Estimates, from a fitted model

For each compound: ML-estimated stiffness coefficient C44 [GPa]; ML-estimated incompressibility [GPa]; ML-estimated thermal conductivity κ [W/(m K)]
GaN0.8O0.2, 85, 180, 31.3
CaTlF3, 22.4, 49.3, 1.38
F2, 1.66, 4.01, 2.33
CaH2S2, 8.6, 20.8, 7.1
gallium vanadate, 50, 111, 3.86
Pd0.16Rh0.84, 146, 253, 116
Li0.82Hg0.18Br, 11.8, 22.3, 0.68
Tb2Sn3S9, 31.9, 58, 1.13
Na2C4O9, 15.4, 27.9, 2.45
IrFeSi, 102, 226, 5.01
Fe0.6Cu0.4, 77, 134, 52
Cs2MnI6, 6.3, 11.5, 0.498
Fm-3m Ag0.7Pd0.3, 57, 129, 281
Fm-3m AlSe, 25.2, 60, 18.4
NaSeBr4Cl, 6.8, 11.9, 0.54
Ti3Ge, 59, 119, 12.5
Mo3Sb6.72Te0.28, 68, 113, 4.55
Ti0.04Ta0.96, 75, 198, 36.2
Ti1.3Ni0.7, 47.4, 147, 3.48
Cu0.93Au0.07, 74, 147, 248
Cr23Ho6, 48.4, 102, 7.2
Pb3MnNb2O9, 56, 108, 1.26
PrV2, 15.1, 73, 7.8
SrTi(SiO3)3, 58, 119, 2.73